Predictions of a model fitted to DFT for real and hypothetical materials (not calculations).

formula, space group, functional, estimated band gap [eV]
triclinic Ca3IrO6, "P-1, no. 2", ML-DFT (r2SCAN), 0.87